## LaRuAuGa2 (No. 129)
ML-DFT (r2SCAN) results
formation energy: -0.6 eV/atom

## single-layer MoTe2 in contact with Nb2CS2
ML-r2SCAN+rVV10 results
unrelaxed work of separation W_sep: 0.4 J m⁻²

## single-layer PtS2 in contact with Ru(10-10)
ML-r2SCAN+rVV10 results
unrelaxed work of separation W_sep: 3.4 J m⁻²

## InCuOFe (No. 129), migration of the Cu interstitial, ion charge: 1, path: the easiest
ML-HSE06 on a learned potential's paths results
activation energy for migration: 0.2 eV